Machine-learning estimates, not calculations

Q: What does ML-HSE06 give for the Bi_Si-P_Si complex in 4H-SiC?
A: The association energy for Bi_Si(+1) + P_Si(+1) → Bi_Si–P_Si(+2) is -0.39 eV.

Q: What does ML-predicted HSE06 give for a single S atom replacing O and the Lu_Hf substitutional defect on neighbouring sites in o-HfO2 in Pca21?
A: The binding energy (Fermi level at mid-gap) is 0.08 eV.

Task: estimate the ML-HSE06 result for the nearest-neighbour pair of the F-on-O substitution and one Zr atom in place of a host Ga atom in β-Ga2O3.
Answer: binding energy (Fermi level at the host's own trapped hole's level) -0.62 eV

Q: What does ML-HSE06 give for Sn on the Al sublattice directly beside one Hf atom in place of a host Al atom in α-Al2O3 (remark: shallow levels aren't counted)?
A: The transition level for -1/-2 relative to the VBM is 7.46 eV.

Task: estimate the ML-predicted r2SCAN result for the -2 state of Ta_Cd + V_Cd complex in zinc-blende CdTe.
Answer: migration enthalpy 1.44 eV

Task: estimate the ML-estimated HSE06 result for an extra, interstitial fluorine atom beside a copper atom at an interstitial site in wurtzite GaN.
Answer: binding energy of the pair in charge state +2 0.51 eV

Task: estimate the ML-r2SCAN result for As_i^+5 in hafnon, HfSiO4.
Answer: migration energy 1.51 eV

Q: What does ML-estimated HSE06 give for a nearest-neighbor pair of a Ni_i interstitial and a Cu interstitial in wurtzite BeO?
A: The association energy for Cu_i(+1) + Ni_i(0) → Cu_i–Ni_i(+1) is 0.64 eV.

Task: estimate the ML-HSE06 result for Zn on the C site paired with a Ni interstitial in C in Fd-3m (remark: shallow levels aren't counted).
Answer: energy of the 0/-1 transition above the valence band top 2.59 eV

Q: What does surrogate r2SCAN give for Fe on the Zn site paired with a Zn vacancy with charge 0 in ZnSe (zinc-blende)?
A: The migration energy is 1.5 eV.

Q: What does estimated HSE06 give for the C_S-F_i pair in bulk 2H-MoS2?
A: The equilibrium binding energy at the conduction band's bottom is -0.06 eV.

Task: estimate the surrogate HSE06 result for a complex of substitutional Ga on the N sublattice and O replacing a N atom in β-Si3N4 (remark: shallow levels aren't counted).
Answer: location of ε(-2/-3) above the valence band edge 5.14 eV

Q: What does ML-HSE06 give for the Re_Si-H_i pair in α-quartz SiO2 in P3221?
A: The binding energy (positive if they attract) (between neutral defects) is 2.49 eV.

Q: What does ML-predicted HSE06 give for the Si_Hf substitutional defect with F occupying one O site as its nearest neighbour in Hf0.5Zr0.5O2 in hafnia's polar orthorhombic form, with Hf and Zr in alternate (001) planes (remark: shallow levels aren't counted)?
A: The charge transition level (-1/-3) below the conduction band minimum is 0.34 eV.

Q: What does ML-HSE06 give for the V_Ge-Cu_i complex in diamond-cubic Ge?
A: The binding energy (positive if they attract) (Fermi level at mid-gap) is 1.35 eV.

Q: What does surrogate HSE06 give for the nearest-neighbour pair of the Ni interstitial and Cd on the Zr sublattice in monoclinic ZrO2?
A: The binding energy (positive if they attract) (between neutral defects) is 4.6 eV.

Q: What does estimated r2SCAN give for interstitial C in charge state +4 in In2O3 in Ia-3 (bixbyite)?
A: The hopping barrier for long-range diffusion is 1.71 eV.

Task: estimate the ML-predicted HSE06 result for an extra Li atom between lattice sites next to the N_i defect in zinc-blende GaAs (remark: shallow levels aren't counted).
Answer: position of the +1/0 level above the VBM 0.19 eV

Task: estimate the ML-predicted HSE06 result for a nearest-neighbor pair of Te at an O site and Be replacing a Cu atom in cuprite Cu2O (remark: shallow levels aren't counted).
Answer: distance of the 0/-1 level below the conduction band 0.18 eV

Task: estimate the ML-HSE06 result for a complex of the vanadium interstitial and a Cd atom occupying an In lattice site in indium phosphide.
Answer: binding energy (positive if they attract) (between neutral defects) 1.85 eV

Q: What does surrogate HSE06 give for Ge on Al's site next to Mn on Al's site in wurtzite AlN (remark: shallow levels aren't counted)?
A: The 0/-2 transition level relative to the CBM (downward) is 0.45 eV.

Task: estimate the ML-estimated HSE06 result for the O_Ga-Sn_Ga pair in InGaZnO4 in P2/m (an ordered alloy).
Answer: binding energy (positive if they attract) (O_Ga(0) + Sn_Ga(+1) → O_Ga–Sn_Ga(+1)) 0.34 eV

Task: estimate the ML-r2SCAN result for Mo interstitial carrying total charge +1 in SnO in P4/nmm (tetragonal).
Answer: migration barrier 0.9 eV

Task: estimate the ML-predicted HSE06 result for the Cd_Si-Ga_O pair in orthorhombic Si2N2O (remark: shallow levels aren't counted).
Answer: position of the +1/0 level above the VBM 2.4 eV

Q: What does estimated HSE06 give for Br on interstitial sites, q = -1 in SnO2 (rutile)?
A: The migration barrier is 0.39 eV.

Task: estimate the ML-predicted HSE06 result for C at a site normally held by O with the Zr_Y substitutional defect as its nearest neighbour in cubic Y2O3 in Ia-3.
Answer: Fermi-level-dependent binding energy at mid-gap 0.27 eV

Q: What does estimated HSE06 give for W on Ga's site next to interstitial F in zinc-blende GaP in F-43m (remark: shallow levels aren't counted)?
A: The transition level for +1/0 relative to the VBM is 0.88 eV.

Task: estimate the surrogate HSE06 result for the Si vacancy next to Al at a site normally held by Si in zinc-blende SiGe (an ordered alloy) (remark: shallow levels aren't counted).
Answer: charge transition level (-1/-2) below the conduction band minimum 0.42 eV

Q: What does ML-estimated HSE06 give for a germanium atom occupying a zinc site next to sulfur at an oxygen site in B4 ZnO (remark: shallow levels aren't counted)?
A: The transition level above valence band (+1/0) is 2.37 eV.